Learned estimates of DFT results for materials that may not exist (not simulated directly).

Al2 S6 Si1 Sr1 (Cccm) | ML-DFT (r2SCAN) | ΔH<sub>f</sub> -1.40 eV atom⁻¹
N4 Sb3 Y1 Zr7 (P-3m1) | ML-DFT (r2SCAN) | ρ(300 K) 49 uOhm cm
C<sub>10</sub>H<sub>14</sub>N<sub>2</sub>O<sub>4</sub>Se (P2<sub>1</sub>) | ML-DFT (r2SCAN) | predicted E<sub>gap</sub> 3.72 eV
CuAu(101) in contact with polar orthorhombic hafnia-type HfO<sub>2</sub>(210) | ML-r²SCAN+rVV10 with HSE06 band edges | n-type SBH 2.97 eV